The (0001) face of SnICl (P3m1, No. 156) was studied in ML-r²SCAN+rVV10, where its ionization potential equals 6.3 eV.
Within ML-r2SCAN, amorphous Ti53Ge26Nb21 oxide (remark: a learned potential made the glass) is found to have a static dielectric constant of 19.
Within ML-r²SCAN+rVV10 with HSE06 band edges, the cubic KCl(100)/SnSe(100) [Pnma] heterojunction is found to have a valence offset (film less substrate) of -2.8 eV.
C13H24INO (P-1, No. 2) was studied in ML-r²SCAN+rVV10, where its estimated band gap equals 3.9 eV.
Within ML-r2SCAN, amorphous Mg84B16 (remark: a learned potential made the glass) is found to have a density of 2.2 g/cm³.
Within ML-r2SCAN, HfW2 on Ga2AsSb(001) is found to have an interface energy of 0.6 J/m².
Sb incorporated on the Se sublattice in Nb2Se9 (P-1, No. 2) (in the growth that favours it most) was studied in ML-r²SCAN+rVV10 with HSE06 band edges (remark: further charges may be stable), where its formation energy with Fermi level in mid gap equals 1.5 eV.
Within ML-r²SCAN+rVV10, Pnma PtSi(101) on R-3m SnSb2Te4(0001) (remark: this method failed a lab check) is found to have a work of separation of 0.8 J/m².
As9S91 glass was studied in ML-r²SCAN+D3 (remark: a learned potential made the glass), where its formation energy equals 0.0 eV/atom.
Within ML-r2SCAN, amorphous SiO2/HfO2 with a mixed-oxide dipole layer (50% Nb, 50% Y) (remark: a learned potential made the glass; this method failed a lab check; the HfO2 is largely crystalline) is found to have a threshold shift of -0.20 V.
Within ML-r²SCAN+rVV10 with HSE06 band edges, monolayer ZrS2 supported on Y(0001) (remark: this method failed a lab check) is found to have an electron barrier of 0.4 eV.
Within ML-r²SCAN+U and HSE06, CoInF6 (P-1, No. 2) is found to have a static permittivity of 7.
La13Mg2 (P-1) was studied in ML-r2SCAN, where its resistivity at 300 K equals 220 μΩ cm.
Zr0.71Sr0.2Ta0.09O1.845 glass was studied in ML-r²SCAN+rVV10 (remark: a learned potential made the glass), where its formation energy equals -3.6 eV/atom.
Within ML-r²SCAN with hybrid band edges, amorphous Zr0.6Mg0.4O1.6 in contact with Si (remark: a learned potential made the glass; this method failed a lab check) is found to have an electron barrier of 1.5 eV.
Within ML-r2SCAN, the (1 1 3) face of Sr2GaSn (Amm2, No. 38) is found to have a surface energy of 0.7 J/m².
The (010) surface of Ti3ON (Imm2) was studied in ML-r2SCAN, where its work function equals 3.1 eV.
Within ML-r2SCAN, Ac2MnS4 (Fd-3m, No. 227) (remark: without LO-TO splitting) is found to have a top optical phonon of 304 cm⁻¹.
Rh3CuB2 (C2/m, No. 12) was studied in ML-r2SCAN, where its plasma frequency equals 4.4 eV.
Within ML-DD-RSH-CAM, Al incorporated on the Zr sublattice in ZrTiO4 (P2/c, No. 13) (remark: further charges may be stable) is found to have a transition level above valence band (0/-1) of 1.6 eV.
The (11-20) face of AmSBr (R3m, No. 160) was studied in ML-r²SCAN+rVV10, where its surface energy equals 0.6 J/m².
the diamond(111)/PtTe2 interface was studied in ML-r²SCAN with HSE06 band edges (remark: this method failed a lab check), where its electron barrier equals 3.9 eV.
Within an ML model of the study of adsorption in HSE06 (starting from r²SCAN's structures), the (111) surface of Dy2MgTiO6 (P21/c) is found to have an adsorption energy of OH by HSE06 of 1.0 eV.
orthorhombic Ca2SnO4(111) on a rhombohedral BaGeF6(01-12) substrate was studied in ML-r²SCAN+rVV10 (remark: this method failed a lab check), where its work of separation equals 0.8 J/m².